At the ML-r2SCAN level, one ruthenium and one cobalt atom with their lattice sites swapped in Co3Ru4 (space group R-3m, No. 166) (charge: 0) shows a ΔE for site exchange of a nearby atom pair of -0.1 eV.